Estimated by a model fitted to DFT

We ran ML-estimated r2SCAN+rVV10 on Cmcm CaAg(001) on Cmcm TiSi2(001) and found that its separation work is 1.69 J/m2.

When Au(111) in contact with antifluorite-structured Na$_{2}$O(111) is calculated with ML-estimated r2SCAN+rVV10 (remark: this method failed a lab check: a work of adhesion's change between two substrates), the ideal work of separation (W$_{sep}$) is 0.69 J/m2.

We ran ML-estimated r2SCAN+rVV10 on the cubic Ir(100)/α-CaF$_{2}$(110) interface (remark: this method failed a lab check: work of separation) and found that its separation work is 0.58 J/m2.

When the orthorhombic ScGe(010)/cubic La(110) interface is calculated with ML-estimated r2SCAN+rVV10, the separation work is 1.79 J/m2.

When Pm-3m TbZn(100) on Cmcm HfGe2(010) is calculated with ML-estimated r2SCAN+rVV10, the separation work is 2.96 J/m2.

We ran ML-estimated r2SCAN+rVV10 on the fcc Cu(110)/cubic BaF$_{2}$(110) interface (remark: this method failed a lab check: work of separation) and found that its separation work is 0.55 J/m2.

We ran ML-estimated r2SCAN+rVV10 on the bct In(110)/trigonal La$_{2}$O$_{3}$(0001) interface (remark: this method failed a lab check: work of separation) and found that its separation work is 0.52 J/m2.

We ran ML-estimated r2SCAN+rVV10 on the B2 NdZn(111)/tetragonal WB(001) interface and found that its separation work is 3.08 J/m2.

We ran ML-estimated r2SCAN+rVV10 on Pn-3m Cu2O(111) on Fm-3m CaSe(100) and found that its separation work is 1.06 J/m2.

When P6/mmm NbB2(0001) on I41/a CaZnF4(101) is calculated with ML-estimated r2SCAN+rVV10 (remark: this method failed a lab check: work of separation), the separation work is 2.01 J/m2.

When the L12 ThRh$_{3}$(111)/tetragonal AlInAs$_{2}$(100) [zincblende (110)] interface is calculated with ML-estimated r2SCAN+rVV10 (remark: this method failed a lab check: work of separation), the separation work is 2.75 J/m2.

We ran ML-estimated r2SCAN+rVV10 on Ba(110) in contact with wurtzite-structured ZnO(11$\bar{2}$0) (remark: this method failed a lab check: a work of adhesion's change between two substrates) and found that its ideal work of separation (W$_{sep}$) is 1.51 J/m2.

When the hexagonal LaZn$_{5}$(11$\bar{2}$1)/orthorhombic Mo$_{2}$C(010) interface is calculated with ML-estimated r2SCAN+rVV10, the separation work is 3.49 J/m2.

When the L12 PaIr$_{3}$(111)/rhombohedral NaNO$_{3}$(0001) interface is calculated with ML-estimated r2SCAN+rVV10 (remark: this method failed a lab check: work of separation), the separation work is 1.67 J/m2.

When the trigonal Pr$_{2}$O$_{3}$(0001)/orthorhombic Al$_{4}$CO$_{4}$(110) interface is calculated with ML-estimated r2SCAN+rVV10, the separation work is 1.46 J/m2.

We ran ML-estimated r2SCAN+rVV10 on Pnma Nb2C(100) on I4/mmm Pt2Si(100) and found that its separation work is 3.36 J/m2.

We ran ML-estimated r2SCAN+rVV10 on the tetragonal Mo$_{5}$Si$_{3}$(101)/cubic LaCd(111) interface and found that its separation work is 2.93 J/m2.

We ran ML-estimated r2SCAN+rVV10 on C2/m Ta2Te3(20-1) on Fm-3m Rh(111) and found that its separation work is 1.47 J/m2.

When the orthorhombic WTe$_{2}$(001)/body-centered cubic Ta(110) interface is calculated with ML-estimated r2SCAN+rVV10, the separation work is 1.68 J/m2.

When Pnma PdGe(011) on R-3m RbSmS2(0001) is calculated with ML-estimated r2SCAN+rVV10 (remark: this method failed a lab check: work of separation), the separation work is 0.31 J/m2.

We ran ML-estimated r2SCAN+rVV10 on the tetragonal NbAs(103)/hexagonal Nb$_{2}$GaC(0001) interface and found that its separation work is 3.83 J/m2.

When the ε-Ni$_{3}$N(0001)/cubic LiBr(100) interface is calculated with ML-estimated r2SCAN+rVV10 (remark: this method failed a lab check: work of separation), the separation work is 0.7 J/m2.

When the body-centered cubic Na(111)/rhombohedral InSe(0001) interface is calculated with ML-estimated r2SCAN+rVV10 (remark: this method failed a lab check: work of separation), the separation work is 0.54 J/m2.

When the CaCu5-type ThIr$_{5}$(11$\bar{2}$1)/hexagonal AcCl$_{3}$(10$\bar{1}$0) interface is calculated with ML-estimated r2SCAN+rVV10 (remark: this method failed a lab check: work of separation), the separation work is 0.7 J/m2.